{"compound": "zirconium platinum silicide ZrPtSi", "space_group": "Pnma", "system": "(210) slab", "method": "ML-DFT-r2SCAN", "work function [eV]": 4.31}
{"compound": "UGeSe", "space_group": "P4/nmm", "system": "(100) slab", "method": "ML-DFT-r2SCAN", "work function [eV]": 4.05}
{"compound": "KPtIn3", "space_group": "P4/nmm", "system": "(103) surface", "method": "ML-r2SCAN+rVV10", "work function [eV]": 3.39}
{"compound": "Sr6RhBi2", "space_group": "P-62m", "system": "(11-21) surface", "method": "ML-DFT-r2SCAN", "work function [eV]": 2.59}